Approximate values from a learned model for real and hypothetical materials (not simulated directly)

Calculations on hexagonal Rh6Hf2Al [P-62m] with ML-r2SCAN yield a second-order elastic constant C44 of 78.7 GPa.
With ML-r2SCAN, we obtain for tetragonal SrMg2Cu2 [I4/mmm] a second-order elastic constant C44 of 23.6 GPa.
With ML-r2SCAN, we obtain for MnCu2Al3 [P4/mmm] a second-order elastic constant C44 of 108.6 GPa.
Calculations on Sc4Sb16As2Se21S6 [Pm] with ML-r²SCAN+rVV10 yield a second-order elastic constant C44 of 16.2 GPa.